yttrium oxyorthogermanate (110) (C2/c)/strontium peroxide (001) (I4/mmm) junction
functional: ML-r2SCAN+rVV10
remark: this method failed a lab check
work of separation: 0.72 J m-2

SiO2/HfO2 (amorphous, oxide dipole layer with Ta/C = 75/25)
functional: ML-r2SCAN
remark: a learned potential made the glass; this method failed a lab check; the HfO2 is largely crystalline
threshold voltage shift ΔVth: -0.316 V

Al2TeS2 in I41md
functional: ML-r2SCAN+rVV10
remark: without LO-TO splitting
maximum zone-center phonon frequency (no LO-TO splitting): 497 cm⁻¹

amorphous La0.6Zr0.4O1.7/indium phosphide
functional: ML-r2SCAN with hybrid band edges
remark: a learned potential made the glass; this method failed a lab check
electron tunneling barrier: 2.52 eV